Neural-network predictions for known or invented materials (not calculations):

When the interface of AlAs1−xSbx (x = 0.25) with AlAs on InP(001) is calculated with ML-HSE06 + spin-orbit coupling (remark: this method failed a lab check), the conduction band lineup (AlAs measured from AlAs0.75Sb0.25) is -0.1 eV.